Output of a DFT surrogate for real and hypothetical materials (not first-principles results):

ML-HSE06 run on Li₂NpPbCl₈ (P-1) finished: predicted band gap = 2.88 eV
ML-HSE06 run on LaAl3Te6 (P4/ncc) finished: predicted band gap = 1.99 eV
ML-HSE06 with spin-orbit coupling run on LaInHg₃S₉ (C222₁) finished: predicted band gap = 2.14 eV
an ML model of an optimally tuned hybrid with spin-orbit coupling run on Ag₂CdSnSeS₃ (Cm) finished: predicted band gap = 1.38 eV